compound & functional & remark & work of interfacial separation [J/m²] \\
\hline
SnF$_3$(111) on top of K$_2$S$_3$(110) & ML-r2SCAN+rVV10 & this method failed a lab check & 0.44 \\
RbCaF$_3$(110) on top of BaSnO$_3$(110) & ML-r2SCAN+rVV10 & this method failed a lab check & 2.11 \\
Cu(100) on top of WSe$_2$(0001) & ML-r2SCAN+rVV10 & this method failed a lab check & 0.87 \\
1T'-MoTe$_2$(001) on top of LaNbO$_4$(010) & ML-r2SCAN+rVV10 & this method failed a lab check & 0.37 \\
R-3m RbNdSe2(0001) on Fm-3m KF(100) & ML-r2SCAN+rVV10 & this method failed a lab check & 0.22 \\
Ag(100) on top of MoSe$_2$(0001), lattice match 2 & ML-r2SCAN+rVV10 & this method failed a lab check & 0.75 \\
TmTl(110) on top of SiSe$_2$(100) & ML-r2SCAN+rVV10 & this method failed a lab check & 0.83 \\
NbRu(101) on top of cubic ZnS(110), lattice match 2 & ML-r2SCAN+rVV10 & this method failed a lab check & 2.03 \\
Li(110) on top of GaF$_3$(01$\bar{1}$2) & ML-r2SCAN+rVV10 & this method failed a lab check & 2.73 \\
ZrNi$_3$(10$\bar{1}$0) on top of Ba$_3$MgNb$_2$O$_9$(11$\bar{2}$0) & ML-r2SCAN+rVV10 & this method failed a lab check & 1.89 \\
Pmmn Cu3Al(001) on I4/mmm K2HgO2(001) & ML-r2SCAN+rVV10 & this method failed a lab check & 0.36 \\
InP(110) on top of Fe$_3$Si(110) & ML-r2SCAN+rVV10 & this method failed a lab check & 2.33 \\
AlSb(110) on top of CaF$_2$(111), lattice match 2 & ML-r2SCAN+rVV10 & this method failed a lab check & 0.48 \\
Zr$_3$AlN(010) on top of BaSe(100) & ML-r2SCAN+rVV10 & this method failed a lab check & 1.23 \\
TiRe(110) on top of SmRh(110), lattice match 3 & ML-r2SCAN+rVV10 & this method failed a lab check & 3.69 \\
HfTe$_3$(001) on top of TiTe$_2$(0001) & ML-r2SCAN+rVV10 & this method failed a lab check & 0.32 \\
TaS$_2$(0001) on top of ZnTe(100) & ML-r2SCAN+rVV10 & this method failed a lab check & 0.39 \\
Ba$_2$ZnN$_2$(101) on top of SrCaGe(001) & ML-r2SCAN+rVV10 & this method failed a lab check & 1.17 \\
C2/c Bi2Se3O10(100) on Fddd TiGe2(001), fit 3 & ML-r2SCAN+rVV10 & this method failed a lab check & 1.55 \\
TiAl(001) on top of trigonal SiO$_2$(01$\bar{1}$1) & ML-r2SCAN+rVV10 & this method failed a lab check & 2.64 \\
Ti$_3$B$_4$(001) on top of Co$_2$FeAl(110) & ML-r2SCAN+rVV10 & this method failed a lab check & 3.56 \\
LaNbO$_4$(110) on top of CaZn$_2$P$_2$(0001) & ML-r2SCAN+rVV10 & this method failed a lab check & 0.85 \\
Fm-3m Au(111) on P63/mmc Ru(0001) & ML-r2SCAN+rVV10 & this method failed a lab check & 3.43 \\
Immm LiC(011) on R3m InGaZnO4(11-20) & ML-r2SCAN+rVV10 & this method failed a lab check & 1.15 \\